Within ML-r2SCAN+rVV10, C(111) (diamond type) covered by AgMg(110) (remark: this method failed a lab check) is found to have an ideal work of separation of 1.01 J m-2. Within ML-r²SCAN, SrLa<sub>2</sub>Ag<sub>2</sub>In<sub>2</sub> in #164 is found to have a shear modulus G of 16.9 GPa.